These calculated values have been blurred a little, so none is exact.

For Mg2SiO4(101) on YCuO2(11-20), approximate r²SCAN+rVV10 with HSE06 band edges gives the conduction offset (film less substrate) as about 0.86 eV.
Note that the approximate r²SCAN+rVV10 with HSE06 band edges conduction offset (film less substrate) for ThOSe(001) on AlAs(100) is about -1.45 eV.
Method: approximate r²SCAN+rVV10 with HSE06 band edges; property: conduction offset (film less substrate); structure: hexagonal MoS2(0001) on GeS(100); value: about -0.8 eV.
With approximate r²SCAN+rVV10 with HSE06 band edges, the conduction offset (film less substrate) for Sc2Te3(001) on SnF4(001) is 0.4 eV.
According to approximate r²SCAN+rVV10 with HSE06 band edges, the conduction offset (film less substrate) for GaSb(110) on Cu3TaTe4(110) equals about -0.28 eV.
The approximate r²SCAN+rVV10 with HSE06 band edges conduction offset (film less substrate) for YOF(0001) on BaS(100) is about 1.55 eV.
We report the approximate r²SCAN+rVV10 with HSE06 band edges conduction offset (film less substrate) for CaGa4O7(20-1) on Mg2Ge(111) as 0.5 eV.
We consider BaSrTi2O6(100) [perovskite (110)] on BP(110), for which the approximate r²SCAN+rVV10 with HSE06 band edges conduction offset (film less substrate) is -2.17 eV.
The approximate r²SCAN+rVV10 with HSE06 band edges value of the conduction offset (film less substrate) for Ge(110) on Ca3SnO(110) is about -0.07 eV.
